# Learned estimates of DFT results for possibly hypothetical materials

Compound, Symmetry, Method, Energy offset of the second conduction band from the first [eV]
rhombohedral Zn₁₉Cr₂Tc₃HgO₃₂, R-3, ML-r2SCAN, 0.18